Cd2 S3 Zn1 [No. 9], Va_S by ML-DD-RSH-CAM (remark: further charges may be stable) → (0/-) charge transition level above the VBM 3.11 eV
Ag3 F7 Mn3 Se1 [No. 14], Va_F by ML-HSE06 (remark: further charges may be stable) → (0/-) charge transition level above the VBM 1.77 eV